Rough figures, taken from calculations and perturbed at random

formula & symmetry & case & method & remark & result \\
\hline
h-BN & P63/mmc & V_N-H_i pair & approximate HSE06 & - & ε(+2/0) referenced to the valence band edge 0.66 eV \\
HfO2 & Pca21 & nearest-neighbour configuration of Zr occupying one Hf site and Sr on the Hf sublattice & approximate HSE06 & - & binding energy (positive if they attract) (Fermi level at the conduction band's bottom) -0.39 eV \\
orthorhombic YF3 & - & interstitially diffusing K carrying total charge +1 & approximate r2SCAN & - & migration enthalpy (along [0 1 0]) 0.84 eV \\
4H-SiC & - & substitutional As on the Si site paired with a vacancy on the C sublattice at nearest-neighbour distance & approximate HSE06 & - & binding energy associated with As_Si(+1) + v_C(0) → As_Si–v_C(+1) 1.74 eV \\
hafnon, HfSiO4 & - & Ti at a Hf site next to a vacant Hf site & approximate HSE06 & the host may rearrange around Ti_Hf–v_Hf(+1); the host may rearrange around v_Hf(+1) & binding energy (positive if they attract) (Ti_Hf(0) + v_Hf(+1) → Ti_Hf–v_Hf(+1)) 0.13 eV \\
alpha-Al2O3 & R-3c & complex of substitutional Ge on the Al sublattice and a V_O vacancy & approximate HSE06 & Ge_Al–v_O can rearrange into a lower defect & binding energy (positive if they attract) (between neutral defects) 1.75 eV \\
anatase TiO2 & I41/amd & one Mg atom in place of a host Ti atom and one Mg atom in place of a host Ti atom side by side & approximate HSE06 & the host may rearrange around Mg_Ti–Mg_Ti(-1) & binding energy (positive if they attract) (Mg_Ti(-1) + Mg_Ti(0) → Mg_Ti–Mg_Ti(-1)) 0.7 eV \\
MgO & Fm-3m & F at a site normally held by O directly beside a vacancy left by a missing O atom & approximate HSE06 & - & binding energy of the pair in charge state +1 0.2 eV \\